orthorhombic CaTi2P2O7F2 (Pmmn)
functional: ML-r2SCAN+U shifted to the HSE06 gap
energy at which direct absorption first reaches 10 per micrometre: 4.96 eV

triclinic CrV12Ca7O32 (P1)
functional: ML-r2SCAN+U
density: 3.78 g/cm³

Co4Si3WO12 (Pm), at 300 K
functional: ML-r2SCAN+U
median vg (heat carriers): 3.02 km/s

cubic ZrCa6S8 (Fm-3m)
functional: ML-r2SCAN shifted to the HSE06 gap
linear absorption coefficient (direct transitions, 589 nm): 0.0 per μm